orthorhombic YAgGe2Se4 in No. 42, (001) surface by ML-r²SCAN -> surface energy 0.25 J/m2
orthorhombic LaY2Ni3In3 in No. 38, (031) surface by ML-GGA-PBEsol -> surface energy 1.24 J/m2
orthorhombic calcium indate in No. 62, (100) surface, from the bulk band edges by ML-r²SCAN -> IP 5.29 eV
orthorhombic CaCuYTe2Se in No. 63 by ML-r²SCAN (remark: without LO-TO splitting) -> maximum zone-center phonon frequency (no LO-TO splitting) 196 1/cm